Estimated by a model fitted to DFT

Q: What does ML-predicted r2SCAN+rVV10 give for Ga(010) on YAlO3(010) (orthorhombic perovskite structure) (remark: this method failed a lab check: a work of adhesion's change between two substrates)?
A: The interface separation energy is 1.84 J/m2.

Task: estimate the ML-predicted r2SCAN+rVV10 result for the cubic FeRh(100)/γ′-Cu<sub>3</sub>Al(021) interface.
Answer: work of separation per unit area 3.42 J/m2

Task: estimate the ML-predicted r2SCAN+rVV10 result for V(110) on a B-terminated aluminium diboride-type MgB<sub>2</sub>(0001) substrate (remark: this method has passed no lab check, and failed one on pairs that react).
Answer: interface separation energy 6.99 J/m2

Task: estimate the ML-predicted r2SCAN+rVV10 result for K(110) on a β-YF3-type YF<sub>3</sub>(111) substrate (remark: this method failed a lab check: a work of adhesion's change between two substrates).
Answer: interface separation energy 0.51 J/m2

Task: estimate the ML-predicted r2SCAN+rVV10 result for the orthorhombic V<sub>3</sub>B<sub>4</sub>(001)/cubic YPd<sub>3</sub>(100) interface.
Answer: work of separation per unit area 5.17 J/m2

Task: estimate the ML-predicted r2SCAN+rVV10 result for the orthorhombic YF<sub>3</sub>(010)/cubic KHgF<sub>3</sub>(110) interface.
Answer: work of separation per unit area 1.05 J/m2

Task: estimate the ML-predicted r2SCAN+rVV10 result for the C15 HfMo<sub>2</sub>(111)/c-BN(111)A interface (remark: this method failed a lab check: work of separation).
Answer: work of separation per unit area 4.72 J/m2

Q: What does ML-predicted r2SCAN+rVV10 give for P-3m1 BaMg2As2(10-11) on P-3m1 CaCd2Sb2(10-11)?
A: The work of separation per unit area is 1.07 J/m2.

Q: What does ML-predicted r2SCAN+rVV10 give for P63/mmc Ti(10-11) on R-3 CaSnO3(01-12) (remark: this method failed a lab check: work of separation)?
A: The work of separation per unit area is 3.31 J/m2.

Q: What does ML-predicted r2SCAN+rVV10 give for the L12 HfIr<sub>3</sub>(100)/C15 YPt<sub>2</sub>(110) interface?
A: The work of separation per unit area is 4.03 J/m2.

Q: What does ML-predicted r2SCAN+rVV10 give for the tetragonal TlInSe<sub>2</sub>(100)/hexagonal ZnO(10-10) interface?
A: The work of separation per unit area is 0.47 J/m2.

Q: What does ML-predicted r2SCAN+rVV10 give for Fm-3m Au(110) on Pnnm RuAs2(101) (remark: this method failed a lab check: work of separation)?
A: The work of separation per unit area is 2 J/m2.

Task: estimate the ML-predicted r2SCAN+rVV10 result for the tetragonal Zr<sub>2</sub>Si(001)/cubic AuZn(100) interface.
Answer: work of separation per unit area 3.56 J/m2

Task: estimate the ML-predicted r2SCAN+rVV10 result for the fcc Cu(111)/cubic LaZn(110) interface.
Answer: work of separation per unit area 2.57 J/m2

Q: What does ML-predicted r2SCAN+rVV10 give for Pnma Pd3B(001) on F-43m ZnS(110) (remark: this method failed a lab check: work of separation)?
A: The work of separation per unit area is 1.3 J/m2.

Q: What does ML-predicted r2SCAN+rVV10 give for the monoclinic NdS<sub>2</sub>(010)/cubic GaAs(100) interface?
A: The work of separation per unit area is 1.13 J/m2.

Task: estimate the ML-predicted r2SCAN+rVV10 result for Pd(111) on Y-ended YB2(11−21) (aluminium diboride structure) (remark: this method has passed no lab check, and failed one on pairs that react).
Answer: interface separation energy 3.3 J/m2

Task: estimate the ML-predicted r2SCAN+rVV10 result for the cubic YMg(100)/cubic Fe(110) interface.
Answer: work of separation per unit area 3.16 J/m2

Task: estimate the ML-predicted r2SCAN+rVV10 result for the trigonal MgBr<sub>2</sub>(0001)/rhombohedral Al<sub>6</sub>Ge<sub>5</sub>(11-20) interface.
Answer: work of separation per unit area 0.18 J/m2

Q: What does ML-predicted r2SCAN+rVV10 give for P4/mmm TiAlN2(001) [rock salt (100)] on Pnma Ru2Si(001)?
A: The work of separation per unit area is 3.58 J/m2.

Task: estimate the ML-predicted r2SCAN+rVV10 result for the monoclinic As<sub>2</sub>Te<sub>3</sub>(001)/rhombohedral KTbS<sub>2</sub>(10-11) interface.
Answer: work of separation per unit area 0.4 J/m2

Q: What does ML-predicted r2SCAN+rVV10 give for the hexagonal ScB<sub>2</sub>(11-20)/tetragonal CrO<sub>2</sub>(101) interface?
A: The work of separation per unit area is 3.76 J/m2.

Task: estimate the ML-predicted r2SCAN+rVV10 result for the tetragonal Sn(100)/orthorhombic InGaN<sub>2</sub>(010) [wurtzite (10-10)] interface (remark: this method failed a lab check: work of separation).
Answer: work of separation per unit area 1.75 J/m2

Task: estimate the ML-predicted r2SCAN+rVV10 result for the tetragonal Ni<sub>2</sub>B(110)/orthorhombic Rb<sub>2</sub>PtS<sub>2</sub>(011) interface (remark: this method failed a lab check: work of separation).
Answer: work of separation per unit area 1.28 J/m2